compound & method & remark & ε(0) \\
\hline
a-HfO2-Nb2O5-SrO-B2O3 (molar ratio 79.3:8.9:8.9:2.8) & ML-r2SCAN meta-GGA & a learned potential made the glass & 18 \\